Surrogate-model predictions

P63/mcm Nb5N6(0001) on R-3c Ga2O3(10-11) was studied in ML-predicted r2SCAN+rVV10 (remark: this method failed a lab check: work of separation), where its work of separation equals 2.8 J/m^2.
Within ML-predicted r2SCAN+rVV10, P42/mnm RuO2(100) on Fm-3m LuS(100) is found to have a work of separation of 3.5 J/m^2.
Within ML-predicted r2SCAN+rVV10, Pm-3m BaSnO3 (100) covered by Pnma TiB (101) (remark: this method failed a lab check: work of separation) is found to have a work of separation of 3.6 J/m^2.
Pnma BaCu2Se2 (001) covered by P6_3/mmc C (0001) was studied in ML-predicted r2SCAN+rVV10 (remark: this method failed a lab check: work of separation), where its work of separation equals 0.4 J/m^2.
Within ML-predicted r2SCAN+rVV10, Pm-3m Sr3BiN (110) covered by P2_1/m PbTi3O7 (100) is found to have a work of separation of 1.2 J/m^2.
Im-3m Ta(110) on Cmce KO(110) was studied in ML-predicted r2SCAN+rVV10 (remark: this method failed a lab check: work of separation), where its work of separation equals 3.7 J/m^2.
Within ML-predicted r2SCAN+rVV10, R-3m B13C2 (0001) covered by P6_3/mmc Hf (0001) is found to have a work of separation of 5.2 J/m^2.
I4/mmm CsAuCl3(112) on Cmcm CsCuO(100) was studied in ML-predicted r2SCAN+rVV10, where its work of separation equals 0.4 J/m^2.
Fm-3m ScAs (100) covered by P-3m1 SiTe2 (0001) was studied in ML-predicted r2SCAN+rVV10, where its work of separation equals 0.5 J/m^2.
P6_3mc ZnO (11-20) covered by P6/mmm ScB2 (11-20) was studied in ML-predicted r2SCAN+rVV10 (remark: this method failed a lab check: work of separation), where its work of separation equals 2.9 J/m^2.
Within ML-predicted r2SCAN+rVV10, Pm-3m Ti3AlN(111) on P63/m Si3N4(10-10) (remark: this method failed a lab check: work of separation) is found to have a work of separation of 3.5 J/m^2.
Fm-3m HfN (100) covered by I4_1/amd Sn (100) was studied in ML-predicted r2SCAN+rVV10, where its work of separation equals 1.6 J/m^2.
Within ML-predicted r2SCAN+rVV10, F-43m AlSb (111)B covered by P6/mmm LaCu2 (0001) (remark: this method failed a lab check: work of separation) is found to have a work of separation of 1.9 J/m^2.
Cmcm InVO4 (001) covered by P-4m2 Si3Ge (210) [diamond structure (310)] was studied in ML-predicted r2SCAN+rVV10, where its work of separation equals 2.4 J/m^2.
Fdd2 Au2O3 (100) covered by P6_3/mmc InGaO3 (0001) was studied in ML-predicted r2SCAN+rVV10, where its work of separation equals 1.2 J/m^2.
Within ML-predicted r2SCAN+rVV10, R-3c CaCO3 (10-11) covered by R-3m LiCoO2 (0001) is found to have a work of separation of 1 J/m^2.
Within ML-predicted r2SCAN+rVV10, I4/mcm Ni2B (110) covered by Pnma PtGe (101) is found to have a work of separation of 3.7 J/m^2.
Zr(0001) on Sn-ended SrSnO3(010) (orthorhombic perovskite structure) was studied in ML-predicted r2SCAN+rVV10 (remark: this method failed a lab check: a work of adhesion's change between two substrates), where its work of separation equals 5.3 J/m^2.
Fm-3m NbN (100) covered by Pnma TiB (001) was studied in ML-predicted r2SCAN+rVV10, where its work of separation equals 4.7 J/m^2.
Within ML-predicted r2SCAN+rVV10, F-43m BeTe (100) covered by Pm-3m KMgF3 (100) is found to have a work of separation of 1.1 J/m^2.
P-3m1 MgO2H2 (0001) covered by Pnma Pt2Ge3 (100) was studied in ML-predicted r2SCAN+rVV10 (remark: this method failed a lab check: work of separation), where its work of separation equals 0.4 J/m^2.
P4mm BaTiO3 (110) covered by I-4 ZnIn2Se4 (100) was studied in ML-predicted r2SCAN+rVV10, where its work of separation equals 0.3 J/m^2.
Within ML-predicted r2SCAN+rVV10, Pm-3m YZn (100) covered by Cmmm Nb5B6 (010) is found to have a work of separation of 3.7 J/m^2.
Pm-3m TmIn3(100) on I-42m Cu2CdGeTe4(001) was studied in ML-predicted r2SCAN+rVV10 (remark: this method failed a lab check: work of separation), where its work of separation equals 1.4 J/m^2.
Pm-3m ErMg (110) covered by P6/mmm HfB2 (10-11) was studied in ML-predicted r2SCAN+rVV10, where its work of separation equals 2.9 J/m^2.
Within ML-predicted r2SCAN+rVV10, P6_3/mmc LiNbO2 (0001) covered by I4/mmm Pt2Si (112) (remark: this method failed a lab check: work of separation) is found to have a work of separation of 1.2 J/m^2.
Ibam V6Si5 (011) covered by Fm-3m Au (111) was studied in ML-predicted r2SCAN+rVV10, where its work of separation equals 2.8 J/m^2.
Fm-3m PtIn2 (110) covered by P6_3/mmc Cr2AlC (0001) was studied in ML-predicted r2SCAN+rVV10, where its work of separation equals 3.3 J/m^2.
Ir (111) on top of Ti-terminated Ti3SiC2 (0001) was studied in ML-predicted r2SCAN+rVV10 (remark: this method has passed no lab check, and failed one on pairs that react), where its work of separation equals 6.1 J/m^2.
Within ML-predicted r2SCAN+rVV10, Fm-3m YH2 (110) covered by Pm-3m HfIr3 (100) is found to have a work of separation of 3 J/m^2.
P63/mmc ScTe(10-13) on P6/mmm YGa2(0001) was studied in ML-predicted r2SCAN+rVV10, where its work of separation equals 1.8 J/m^2.
Pm-3m NiAl(110) on P-6m2 MoP(0001) was studied in ML-predicted r2SCAN+rVV10, where its work of separation equals 4.3 J/m^2.